Estimates, from a fitted model

# ML-estimated highest phonon frequency [cm⁻¹]
Au1 Cl7 Pt1, 384
K2MnBr6, 244
Ba3 Mg1 O6 Ru1, 656
Ag1 Bi1 Ga6 Se2 Te9, 247
RbBOF2, 1312
Cs2NaIn0.99Cr0.01F6, 491
Ba3.9Sr0.1Co6O13, 720
Pr0.97Nd0.03O2, 556